Task: estimate the ML-r2SCAN meta-GGA result for Cr$_4$InAgS$_8$ (space group F$\bar{4}$3m, no. 216).
Answer: shear modulus 34 GPa

Task: estimate the ML-DD-RSH-CAM result for Sb on Sn's site in ZnSn2O5 (space group Cmcm) (remark: further charges may be stable).
Answer: transition level above valence band (+1/0) 4.3 eV

Task: estimate the ML model of a learned potential result for amorphous Mg$_{0.89}$Sc$_{0.11}$O$_x$.
Answer: density 3.1 g/cm³

Task: estimate the ML-HSE06 hybrid DFT result for amorphous Al82Si18 oxide (remark: a learned potential made the glass).
Answer: predicted gap with tail states 5.4 eV

Q: What does ML-r2SCAN meta-GGA give for V$_{\mathrm{Fe}}^{×}$ in RhIrFe$_4$ (space group F$\bar{4}$3m, no. 216) (under iron-rich conditions)?
A: The defect formation energy is 1.5 eV.

Q: What does ML-r2SCAN meta-GGA give for a neutral Ge vacancy in CuTm6Ge7O24 (space group P21/m) (Ge-rich)?
A: The defect formation energy is 8.4 eV.

Q: What does ML-r2SCAN meta-GGA give for W$_8$Rh$_{16}$Al$_7$Ti (space group Fm$\bar{3}$m, no. 225)?
A: The mean linear thermal expansion at 300 K is 8 ppm/K.

Task: estimate the ML-r2SCAN meta-GGA result for V$_{\mathrm{Y}}^{×}$ in Os$_3$CoY$_2$Si$_4$ (space group P4$_2$/mcm, no. 132) (under yttrium-rich conditions).
Answer: defect formation energy 5.1 eV